At the ML-r²SCAN level, V3Pd on a β-Ga2O3(001) substrate shows an interface energy of -0.07 J/m^2.

According to ML-r²SCAN, TaCr2 on a ZnS(001) substrate has an interface energy of 0.96 J/m^2.

According to ML-r²SCAN, Fe2P on a GaN(0001) substrate has an interface energy of 2.47 J/m^2.

According to ML-r²SCAN, MgB2 on a diamond(110) substrate has an interface energy of 3.98 J/m^2.